crystal & symmetry & method & F$_{vib}$(200 K) [meV per atom] \\
\hline
C$_{6}$H$_{18}$SSi$_{2}$ & C2/c & ML-r²SCAN & 201.0 \\
Sr$_{2}$CuPdO$_{4}$ & P$\bar{3}$ & ML-r²SCAN & 36.1 \\
CsBa$_{2}$(N$_{3}$)$_{5}$ & P2/c & ML-r²SCAN & 80.3 \\
Rh$_{3}$Si$_{4}$P$_{6}$ & P2$_{1}$/m & ML-r²SCAN & 44.7 \\
La$_{3}$SbPt$_{3}$Se$_{8}$ & R$\bar{3}$ & ML-r²SCAN & -11.3 \\
Rb2Mg2CrF8 & Cm & ML-r2SCAN+U & 29.4 \\
KAg$_{2}$FeV$_{2}$O$_{8}$ & P$\bar{3}$ & ML-r2SCAN+U & 44.0 \\
Co$_{2}$HgSiS$_{4}$ & Pc & ML-r²SCAN & 19.2 \\